# Surrogate-model predictions for materials that may not exist (not calculations)

With ML-RPBE, we obtain for the (1 0 1) surface plane of MgTi3Zn2Ga10 [P4/mmm, #123] an energy of hydrogen adsorption with the revised Perdew–Burke–Ernzerhof (RPBE) functional of -0.11 eV.

Calculations on the (112) surface of MgTa4Rh5 [P4/mmm] with ML-RPBE yield a ΔE_CH3* (RPBE) of 0.18 eV.